Crystal; Space group; Case; Method; Remark; Transition level above valence band (0/-1) [eV]
Cu₂CdGeS₄ (copper cadmium germanium sulfide); Pmn2₁; substitutional P impurity at the S site (PS); ML-r²SCAN with HSE06 band edges; further charges may be stable; 0.64
Zn4Se3S; P-43m; Co on Zn's site; ML-HSE; further charges may be stable; 2.36
Mo1 Se8 W3; P6̄m2; Se vacancy defect (VSe); ML-DD-RSH-CAM; further charges may be stable; 0.94
Ga1 Ni2 Sb1 Ti2; I4̄2d; substitutional N impurity at the Sb site (NSb); ML-HSE; further charges may be stable; 0.44
Cs1 Cu1 Sn1 Te4 Zn1; I4̄; Cs vacancy defect (VCs); ML-r²SCAN+rVV10 with HSE06 band edges; further charges may be stable; 0.03
BP; F-43m; V on B's site; ML-r²SCAN with HSE06 band edges; further charges may be stable; 1.77
Pr₂O₃ (dipraseodymium trioxide); R3̄c; substitutional Mn impurity at the Pr site (MnPr); ML-HSE; "further charges may be stable; 4f levels left out"; 2.36
O11 Ti4 Y2; C2/c; substitutional Zn impurity at the Ti site (ZnTi); ML-r²SCAN with HSE06 band edges; further charges may be stable; 1.27